# Output of a DFT surrogate for materials that may not exist (not first-principles results)

At the ML-DFT (r2SCAN) level, Ga3Al on amorphous Al2O3 (remark: a learned potential made the glass; this method failed a lab check) shows an effective work function of 3.8 eV.

At the ML-DFT (r2SCAN) level, an AuTi electrode on a-HfO2, with 4.5 interfacial O atoms per nm² (remark: a learned potential made the glass; this method failed a lab check) shows an effective work function of 4.0 eV.

According to ML-DFT (r2SCAN), a crystalline Hf3TaC4 electrode on a-Al2O3, with 4.5 interfacial O atoms per nm² (remark: a learned potential made the glass; this method failed a lab check) has an effective work function of 3.7 eV.

At the ML-DFT (r2SCAN) level, crystalline W3Rh on amorphous Al2O3 with 2 O/nm² between them (remark: a learned potential made the glass; this method failed a lab check) shows an effective work function of 4.5 eV.

According to ML-DFT (r2SCAN), crystalline NbVN2 on amorphous ZrO2 (remark: a learned potential made the glass; this method failed a lab check) has an effective work function of 3.7 eV.

According to ML-DFT (r2SCAN), a largely disordered NbTl electrode on a-HfO2 (remark: a learned potential made the glass; this method failed a lab check) has an effective work function of 3.9 eV.

According to ML-DFT (r2SCAN), a crystalline MoTi electrode on a-Al2O3, with 7 interfacial O atoms per nm² (remark: a learned potential made the glass; this method failed a lab check) has an effective work function of 4.2 eV.

According to ML-DFT (r2SCAN), a Pt3Nb electrode on a-ZrO2 (remark: a learned potential made the glass; this method failed a lab check) has an effective work function of 4.6 eV.

At the ML-DFT (r2SCAN) level, Ta3Zn on amorphous Al2O3 with 7 O/nm² between them (remark: a learned potential made the glass; this method failed a lab check) shows an effective work function of 4.3 eV.

According to ML-DFT (r2SCAN), Lu3Ta on amorphous ZrO2 (remark: a learned potential made the glass; this method failed a lab check) has an effective work function of 3.6 eV.

According to ML-DFT (r2SCAN), crystalline Zr3MoC4 on amorphous Al2O3 (remark: a learned potential made the glass; this method failed a lab check) has an effective work function of 3.9 eV.

At the ML-DFT (r2SCAN) level, a Cd3Pb electrode on a-ZrO2 (remark: a learned potential made the glass; this method failed a lab check) shows an effective work function of 4.0 eV.

According to ML-DFT (r2SCAN), crystalline Cd3TaC4 on amorphous ZrO2 with 4.5 O/nm² between them (remark: a learned potential made the glass; this method failed a lab check) has an effective work function of 4.0 eV.

At the ML-DFT (r2SCAN) level, W3Ga on amorphous Al2O3 (remark: a learned potential made the glass; this method failed a lab check) shows an effective work function of 4.1 eV.

According to ML-DFT (r2SCAN), crystalline Tc3Ni on amorphous ZrO2 (remark: a learned potential made the glass; this method failed a lab check) has an effective work function of 4.3 eV.

According to ML-DFT (r2SCAN), crystalline Ir3La on amorphous HfO2 (remark: a learned potential made the glass; this method failed a lab check) has an effective work function of 4.0 eV.

According to ML-DFT (r2SCAN), a BaTa electrode on a-HfSiO4 (remark: a learned potential made the glass; this method failed a lab check) has an effective work function of 3.6 eV.

At the ML-DFT (r2SCAN) level, AuPt on amorphous SiO2 (remark: a learned potential made the glass; this method failed a lab check) shows an effective work function of 5.0 eV.

According to ML-DFT (r2SCAN), a MoZr electrode on a-ZrO2, with 7 interfacial O atoms per nm² (remark: a learned potential made the glass; this method failed a lab check) has an effective work function of 3.7 eV.

At the ML-DFT (r2SCAN) level, Ti3Co on amorphous HfSiO4 (remark: a learned potential made the glass; this method failed a lab check) shows an effective work function of 3.9 eV.

According to ML-DFT (r2SCAN), a LaSn electrode on a-ZrO2 (remark: a learned potential made the glass; this method failed a lab check) has an effective work function of 3.6 eV.

According to ML-DFT (r2SCAN), a MgTi electrode on a-ZrO2 (remark: a learned potential made the glass; this method failed a lab check) has an effective work function of 3.6 eV.

At the ML-DFT (r2SCAN) level, a largely disordered Zn3Pt electrode on a-HfO2 (remark: a learned potential made the glass; this method failed a lab check) shows an effective work function of 4.0 eV.

At the ML-DFT (r2SCAN) level, an Y3Au electrode on a-ZrO2 (remark: a learned potential made the glass; this method failed a lab check) shows an effective work function of 3.6 eV.

At the ML-DFT (r2SCAN) level, largely disordered BaOs on amorphous ZrO2 (remark: a learned potential made the glass; this method failed a lab check) shows an effective work function of 3.5 eV.

According to ML-DFT (r2SCAN), an Au3Ta electrode on a-HfO2 (remark: a learned potential made the glass; this method failed a lab check) has an effective work function of 4.4 eV.

At the ML-DFT (r2SCAN) level, a crystalline Mo3TaC4 electrode on a-Al2O3 (remark: a learned potential made the glass; this method failed a lab check) shows an effective work function of 4.1 eV.

According to ML-DFT (r2SCAN), Cd3Sn on amorphous HfO2 (remark: a learned potential made the glass; this method failed a lab check) has an effective work function of 4.0 eV.

According to ML-DFT (r2SCAN), W3Ca on amorphous Al2O3 (remark: a learned potential made the glass; this method failed a lab check) has an effective work function of 3.3 eV.

At the ML-DFT (r2SCAN) level, Ga3Pt on amorphous Al2O3 (remark: a learned potential made the glass; this method failed a lab check) shows an effective work function of 3.9 eV.

According to ML-DFT (r2SCAN), CuNi on amorphous HfO2 with 2 O/nm² between them (remark: a learned potential made the glass; this method failed a lab check) has an effective work function of 4.7 eV.

According to ML-DFT (r2SCAN), a Sr3V electrode on a-HfO2 (remark: a learned potential made the glass; this method failed a lab check) has an effective work function of 3.2 eV.